Machine-learning estimates, not calculations

{"compound": "film of NbB2 (10-11) [P6/mmm] on MgB2 (10-10) [P6/mmm]", "method": "ML-r2SCAN+rVV10", "work of separation [J/m²]": 3.3}
{"compound": "P-62m Pd2Si(10-10) on Pm-3m RbCaF3(110)", "method": "ML-r2SCAN+rVV10", "remark": "this method failed a lab check: work of separation", "work of separation [J/m²]": 0.7}